Machine-learning estimates, not calculations

## bcc Mo (110)/trigonal La₂O₂S (011̄1)
ML-predicted r2SCAN+rVV10 results
remark: this method failed a lab check: work of separation
work of separation per unit area: 1.43 J/m^2